Predictions of a model fitted to DFT for real and hypothetical materials:

orthorhombic Pt2Ge3(100) deposited on cubic GaAs(110), coincidence cell 3 / ML-r2SCAN+rVV10 (remark: this method failed a lab check) / work of separation: 1.48 J m⁻²
Rb12La2Lu4O15 (C2/m), (201) surface / ML-r2SCAN+rVV10 / VBM depth below vacuum: 2.34 eV
InCuTe2P2Se4 (Pc, no. 7) / ML-vdW-DF3-opt2 / estimated electronic band gap: 0.59 eV
La2Ir3AlGe4 (P-4m2, no. 115) / ML-DFT (r2SCAN) / estimated electronic band gap: 0.00 eV
(010)-oriented Rh7(PO4)6 surface (P-1, no. 2) / ML-r2SCAN+U / surface formation energy: 0.97 J m⁻²
Li3V5O3F11 (P-1, no. 2), absolute temperature 300 K / ML-r2SCAN+U / lattice thermal conductivity κl in the absence of isotopic disorder: 5.2 W/(m K)
ScVO3 (R-3) / ML-r2SCAN+U / shear modulus: 82 GPa
amorphous Hf35Zr34Al31 oxide / ML-r2SCAN+rVV10 (remark: a learned potential made the glass) / density (d): 6.46 g/cm^3
(11-21)-oriented SmMgTi6Zn3Ni24 surface (P-62m, no. 189) / ML-DFT (r2SCAN) / surface formation energy: 2.19 J m⁻²
LiNaSnF6 (P-1, no. 2) / ML-DFT (r2SCAN) / conduction-band effective mass: 0.80 m_0
H-terminated diamond(100)–HfNi2Si2 interface / ML-r2SCAN with HSE06 band edges (remark: this method failed a lab check) / electron injection barrier: 4.91 eV
ThB2O5 (P3121, no. 152), vacancy-mediated O self-diffusion, ion charge: -2, path: the easiest / ML-r2SCAN on a learned potential's paths / migration energy: 0.63 eV
Mg2Sn2AsP3 (C2) / ML-hybrid DFT (HSE06) / ε∞: 8.2
Ni3AuBi8 (R-3), (10-11) surface / ML-DFT (r2SCAN) / F adsorption energy (r2SCAN): -0.42 eV
Sc6PdSi2 (P-62m, no. 189) / ML-DFT (r2SCAN) / plasma energy ħω_p: 2.29 eV
NiGaCrO4 (P4122, no. 91) / ML-r2SCAN+U / conduction-band effective mass: 1.27 m_0
trigonal BaMg2Sb2(10-11) deposited on cubic BeS(111)B / ML-r2SCAN+rVV10 (remark: this method failed a lab check) / work of separation: 0.90 J m⁻²
TiGe2 on CdSe(10-10) / ML-DFT (r2SCAN) / interfacial energy: 0.62 J m⁻²
K2B3SbP2Se4O24 (R3m, no. 160) / ML-DFT (r2SCAN) / conduction-band effective mass: 0.98 m_0
AgHg2GaS4 (Fm-3m) / ML-DFT (r2SCAN) (remark: without LO-TO splitting) / highest Γ-point phonon frequency: 288 cm⁻¹
SrZnOS (Cmc21, no. 36) / ML-DFT (r2SCAN) (remark: without LO-TO splitting) / highest Γ-point phonon frequency: 576 cm⁻¹
glassy Si19As27Te24Se30 (at.%) / ML-hybrid DFT (HSE06) (remark: a learned potential made the glass) / estimated E_gap (excl. tail states): 2.00 eV
β-Ga2O3(001)–TiPdGe interface / ML-DFT (r2SCAN) / interfacial energy: -0.64 J m⁻²
Ba4TeAs3P4Ir8 (Fmmm, no. 69) / ML-DFT (r2SCAN) / plasma energy ħω_p: 2.58 eV
glassy (MgO)0.553(Al2O3)0.145(B2O3)0.113(SiO2)0.189 / ML-DFT (r2SCAN) (remark: a learned potential made the glass) / zero-frequency dielectric constant: 7.5
amorphous Hf62La33Si5 oxide / ML-r2SCAN with HSE06's shift (remark: a learned potential made the glass; this method failed a lab check) / estimated optical gap E_opt from Tauc extrapolation: 5.54 eV
β-Ga1.75In0.25O3/β-AlGa0.75In0.25O3 heterojunction (substrate: β-AlGaO3(010)) / an ML model of a dielectric-dependent hybrid + SOC (remark: this method failed a lab check) / ΔEc (β-AlIn0.25Ga0.75O3 relative to β-In0.25Ga1.75O3): 0.91 eV
YPO4 (P-1), at 300 K / ML-r2SCAN+rVV10 / lattice thermal conductivity κl in the absence of isotopic disorder: 4.7 W/(m K)
GaSb0.6875P0.3125/InP0.5625As0.4375 heterojunction (substrate: Si0.25Ge0.75(001)) / ML-HSE06 + SOC (remark: this method failed a lab check) / ΔEv (GaP0.3125Sb0.6875 relative to InAs0.4375P0.5625): 0.70 eV
Rb2SbH2Se2S5 (P-1, no. 2) / ML-r2SCAN+rVV10 / conduction-band effective mass: 1.11 m_0
Y3Se2 (P-3m1, no. 164) / ML-PBEsol + SOC / resistivity ρ at 300 K: 72 μΩ-cm
amorphous As72Al22Sr6 oxynitride with 24% N / an ML model of a learned potential / mass per unit volume: 3.87 g/cm^3